| compound | method | remark | result |
|---|---|---|---|
| GaAsSb (Sb content 18.75%)/In₀.₁₂₅Al₀.₃₁₂₅Ga₀.₅₆₂₅P₀.₈₇₅Sb₀.₁₂₅ heterojunction, pseudomorphic on GaAs₀.₆₂₅Sb₀.₃₇₅(110) | ML-HSE06+SOC | this method failed a lab check | band offset CBM(In₀.₁₂₅Al₀.₃₁₂₅Ga₀.₅₆₂₅P₀.₈₇₅Sb₀.₁₂₅) − CBM(GaAs₀.₈₁₂₅Sb₀.₁₈₇₅) 0.40 eV |
| AlGaSb (Al content 75%)/GaAsSb (Sb content 93.75%) heterojunction, pseudomorphic on InAs₀.₆₂₅Sb₀.₃₇₅(001) | ML-HSE06+SOC | this method failed a lab check | band offset CBM(GaAs₀.₀₆₂₅Sb₀.₉₃₇₅) − CBM(Al₀.₇₅Ga₀.₂₅Sb) -0.67 eV |
| InAs/In₀.₅Al₀.₃₇₅Ga₀.₁₂₅As heterojunction, pseudomorphic on Al₀.₅Ga₀.₅P(001) | ML-HSE06+SOC | this method failed a lab check | band offset CBM(In₀.₅Al₀.₃₇₅Ga₀.₁₂₅As) − CBM(InAs) 0.58 eV |
| AlP/AlGaAs (Al content 75%) heterojunction, pseudomorphic on GaAs(110) | ML-HSE06+SOC | this method failed a lab check | band offset CBM(Al₀.₇₅Ga₀.₂₅As) − CBM(AlP) 0.44 eV |